crystal & space group & functional & C$_{abs}$/V of a small sphere in water (700–1350 nm) [μm²/μm³] \\
\hline
Sr$_2$Th$_5$Cu$_{12}$B$_2$As$_2$ & P$\bar{3}$, No. 147 & ML-DFT (r2SCAN) & 5.57 \\
BaAl$_4$Rh$_4$Au$_2$ & C2/c, No. 15 & ML-DFT (r2SCAN) & 5.23 \\